Surrogate-model predictions

surrogate r2SCAN+rVV10 predicts that the TiRe(111)/Cs<sub>2</sub>TeCl<sub>6</sub>(111) interface (remark: this method failed a lab check: work of separation) has a work of separation (WoS) of 1.34 J/m2.

surrogate r2SCAN+rVV10 predicts that the Ti<sub>6</sub>Ge<sub>5</sub>(110)/LaNi<sub>2</sub>(111) interface has a work of separation (WoS) of 3.01 J/m2.

surrogate r2SCAN+rVV10 gives the orthorhombic CsPbBr<sub>3</sub>(010)/AgLaOS(001) interface a work of separation (WoS) of 0.8 J/m2.

surrogate r2SCAN+rVV10 gives I-4 Ni3P(101) on R-3m Bi(01-12) a work of separation (WoS) of 1.76 J/m2.